Neural-network predictions for known or invented materials (not calculations)

- Zr12InBCl28 (space group P-1), (1-12) surface, from the bulk band edges: ML-HSE06 valence band maximum below the vacuum level 5.06 eV
- P63/mcm Ti5Si3(10-10) on P21/c Ba3As14(010): ML-r2SCAN+rVV10 with HSE06 band edges (remark: this method failed a lab check) n-type barrier height 1.00 eV